{"compound": "monoclinic CaLaV4MoO9", "space_group": "#14", "method": "ML-r2SCAN+U", "E(VB) − E(VB−1) in the spin channel of the valence-band maximum [eV]": 0.004}
{"compound": "sillenite-type Bi12VO20", "method": "ML-r2SCAN+U", "E(VB) − E(VB−1) in the spin channel of the valence-band maximum [eV]": 1.643}
{"compound": "PMn(CO3)2", "space_group": "P-1", "method": "ML-r2SCAN+U", "E(VB) − E(VB−1) in the spin channel of the valence-band maximum [eV]": 0.182}
{"compound": "tetragonal Fr4NaCu3F12", "space_group": "#139", "method": "ML-DFT-r2SCAN", "E(VB) − E(VB−1) in the spin channel of the valence-band maximum [eV]": 0.033}